{"formula": "V(110) bonded to In2O3(0001) (corundum structure)", "xc": "ML-r²SCAN+rVV10 with HSE06 band edges", "electron barrier height [eV]": -0.74}
{"formula": "C6H2P2TeI2", "sg": "P21/c", "xc": "ML-r2SCAN", "formation enthalpy [eV/atom]": 0.16}
{"formula": "AuPd4Ba7", "sg": "Cm, No. 8", "xc": "ML-r2SCAN", "plasma frequency [eV]": 2.01}
{"formula": "rhombohedral Ba2NF(10-14) on an orthorhombic ZrGe2(010) substrate", "xc": "ML-r²SCAN+rVV10", "remark": "this method failed a lab check", "separation work [J/m²]": 1.70}
{"formula": "amorphous Zr55Si28Hf17 oxide", "xc": "ML-r²SCAN with HSE06's shift", "remark": "a learned potential made the glass; this method failed a lab check", "predicted Tauc-plot optical bandgap [eV]": 5.37}
{"formula": "TiSc2Rb2S6", "sg": "I222, No. 23", "xc": "ML-HSE06", "predicted bandgap energy [eV]": 1.98}
{"formula": "BaBi2O6", "sg": "P-31m", "case": "Y on Ba's site", "xc": "ML-DD-RSH-CAM", "remark": "further charges may be stable", "ε(0/+) − Ev [eV]": 4.01}
{"formula": "IrAl16Ta7Ca2Ba6", "sg": "R-3, No. 148", "xc": "ML-r2SCAN", "predicted bandgap energy [eV]": 0.00}
{"formula": "interface between ScNiGa2 and AlGaSb2(001)", "xc": "ML-r²SCAN with HSE06 band edges", "remark": "this method failed a lab check", "electron barrier height [eV]": 0.36}
{"formula": "Ir2MgSr6O12", "sg": "C2/m, No. 12", "xc": "ML-r2SCAN", "formation enthalpy [eV/atom]": -2.43}
{"formula": "glassy Zr20Sb18Te47S15 (at.%)", "xc": "ML-r²SCAN+rVV10", "remark": "a learned potential made the glass", "formation energy per atom [eV/atom]": -0.46}
{"formula": "PdRh3Ca2(10-14)", "sg": "R-3m, No. 166", "xc": "ML-r2SCAN", "electron work function [eV]": 3.45}
{"formula": "glassy (SiO2)0.756(Na2O)0.163(BaO)0.081", "xc": "ML-r2SCAN", "remark": "a learned potential made the glass", "static k value": 5.94}
{"formula": "La2In3Ge3", "sg": "Pmmm", "xc": "ML-r2SCAN", "plasma frequency [eV]": 6.02}
{"formula": "PdSiS3", "sg": "P2, No. 3", "xc": "ML-r²SCANh", "remark": "without LO-TO splitting", "top zone-centre optical mode [cm⁻¹]": 592}
{"formula": "HfCa4N4", "sg": "P-1, No. 2", "case": "neutral vacancy on the N sublattice, N-rich growth conditions", "xc": "ML-r2SCAN", "ΔEf [eV]": 3.24}